{"compound": "Sr2AcTl2GaCu3", "space_group": "P-1, triclinic", "method": "ML-r2SCAN", "bulk modulus [GPa]": 45.0}
{"compound": "glassy aluminum lanthanum niobium oxide (Al0.72La0.14Nb0.14O1.64)", "method": "ML-r2SCAN", "remark": "a learned potential made the glass", "static dielectric constant": 13.1}
{"compound": "UV2Co3Si2B3", "space_group": "P2/m, monoclinic", "method": "ML-r2SCAN", "plasma frequency [eV]": 1.93}
{"compound": "Mg3NbO5", "space_group": "P-43n, cubic", "method": "ML-PBEsol", "predicted band gap [eV]": 0.03}
{"compound": "TiO2(101) [P42/mnm] with a Rb2S3(110) [Cmc21] overlayer", "method": "ML-r²SCAN+rVV10 with HSE06 band edges", "valence offset (film less substrate) [eV]": 1.87}
{"compound": "ZrN(100) [Fm-3m] on Ca4Bi2O(001) [I4/mmm], lattice match 2", "method": "ML-r²SCAN+rVV10 with HSE06 band edges", "remark": "this method failed a lab check", "electron barrier [eV]": 0.06}
{"compound": "zinc-blende aluminum nitride", "system": "Si replacing Al (Si(Al))", "method": "an ML model of the study of a defect (r²SCAN, against HSE06's band edges, with one trapped carrier's self-interaction removed)", "remark": "further charges may be stable", "defect's formation energy in mid-gap, under the growth that favours it [eV]": -1.00}
{"compound": "Ti3Pt on top of a-Al2O3", "method": "ML-r2SCAN", "remark": "a learned potential made the glass; this method failed a lab check", "effective work function [eV]": 3.81}